Approximate values: calculated results with some random noise added.

Within the approximate PBE0 approximation, the (2+/5+) defect level above the top of the valence band for the C-Sn pair (C_O–Sn_In) in cubic diindium trioxide (remark: C_O–Sn_In(+5) may not be converged) takes the value about 2.72 eV.
The approximate r2SCAN+rVV10 with HSE06 band edges result for the n-type SBH of Fm-3m Ag(110) on P-1 In4Sn3O12(001) (remark: this method failed a lab check: a barrier's change between two metals on one substrate) is -0.06 eV.
Within approximate r2SCAN+rVV10 with HSE06 band edges, the Ev(WSeTe) - Ev(ZrS2) for monolayer ZrS2 stacked on monolayer WSeTe (remark: unreliable, as it has next to no gap; this method failed a lab check: barrier for holes) comes to about 1.47 eV.
Estimated binding energy Eb for F_O^1+ + Ti_Hf^1- → (F_O–Ti_Hf)^0 (energy released on pairing) for the F-Ti pair (F_O–Ti_Hf) in monoclinic HfZrO4 (hafnium zirconate) (Pc, alloy in an ordered configuration) (approximate HSE06): about 0.52 eV.
With the approximate HSE06 functional, the segregation energy E_seg from the Si0.25Ge0.75 interior for Bi_Ge or Bi_Si at the Ge/Si0.25Ge0.75(001) heterointerface (1.59 x 10^14 cm^-2) (remark: the alloy is an ordered stand-in) works out to about -0.03 eV.
If approximate r2SCAN+rVV10 with HSE06 band edges is used for monolayer CdBr2 stacked on monolayer HfS2, the resulting Ec(CdBr2) - Ec(HfS2) is 1.38 eV.
For interstitial F next to interstitial F in 4H-SiC (P63mc), the binding energy Eb for EF at midgap (energy released on pairing) expected from approximate HSE06 is 0.58 eV.
The approximate r2SCAN+rVV10 with HSE06 band edges data give the Ev(MnF2) - Ev(BN) for tetragonal MnF2 (100) grown on hexagonal BN (0001) as about -1.10 eV.
The approximate HSE06 (0/1+) defect level below the bottom of the conduction band for the Mn-N pair (Mn_Ga–N_i) in wurtzite gallium mononitride (P6_3mc) is 2.27 eV.
For Fe interstitial migration in bixbyite yttrium sesquioxide (neutral charge state, unpaired electrons: 2), approximate HSE06 gives the 3D migration barrier as about 1.3 eV.
The approximate r2SCAN+rVV10 with HSE06 band edges functional places the Ev(PtTeS) - Ev(PbI2) for PbI2 on PtTeS (remark: this method failed a lab check: barrier for holes) at about 0.83 eV.
